Neural-network predictions for materials that may not exist.

monoclinic BaCr<sub>2</sub>O<sub>7</sub> (P2<sub>1</sub>, no. 4) by ML-DFT-r2SCAN -> electron effective mass 19.3 electron masses